# Output of a DFT surrogate for materials that may not exist

bilayer ScOBr; ML-r2SCAN+rVV10 (remark: this method failed a lab check); work of separation W_sep: 0.213 J m⁻²
Ti5Ge2H8 (space group P4/mmm), (001) surface; ML-DFT-PBEsol; work function: 4.93 eV
hexagonal InOF (space group P63mc, #186); ML-DFT-HSE06; estimated band gap: 3.14 eV
monoclinic Mg2FeCo2Sb2Ru (space group C2/m, #12); ML-DFT-r2SCAN; heat of formation: -0.05 eV per atom
orthorhombic Sc3TaO7 (space group C2221, #20); ML-DFT-r2SCAN; hole mass: 1.93 m₀
tetragonal Zr8CuAl2 (space group P4/mmm, #123); ML-DFT-r2SCAN; heat of formation: -0.19 eV per atom
CaGa3O8 (space group C2/m), (001) surface, from the bulk band edges; ML-r2SCAN+U; ionization energy: 6.10 eV
MgCd3O4 (space group P-43m); ML-DFT-HSE06; high-frequency dielectric constant: 4.03
amorphous Sr44Si35Al21 oxynitride with 13% N; ML-DFT-r2SCAN (remark: a learned potential made the glass); energy of formation: -2.91 eV per atom
β-AlGaO3–β-In0.5Al1.5O3 heterointerface, coherently strained to (001)-oriented β-Al1.5Ga0.5O3; an ML model of a dielectric-dependent hybrid + SOC (remark: this method failed a lab check); electron barrier from β-AlGaO3 into β-Al1.5In0.5O3: -0.28 eV
cubic MgPdHg2 (space group Fm-3m, #225); ML-DFT-r2SCAN; shear modulus: 17.9 GPa
RaGe2O5 (space group Fd-3m); ML-DFT-r2SCAN; shear modulus: 74 GPa
triclinic Cr2TiO5 (1-10) surface (space group P-1, #2); ML-DFT-r2SCAN; ionization energy: 5.41 eV
triclinic Mg4ZrN4 (-112) surface (space group P-1, #2), from the bulk band edges; ML-r2SCAN+rVV10; ionization energy: 4.24 eV
monoclinic C13H14ClNO3 (space group C2, #5); ML-r2SCAN+rVV10; hole mass: 10.1 m₀
rhombohedral Ba2PaAmO6 (10-17) surface (space group R-3m, #166); ML-DFT-r2SCAN; surface energy per unit area: 0.84 J m⁻²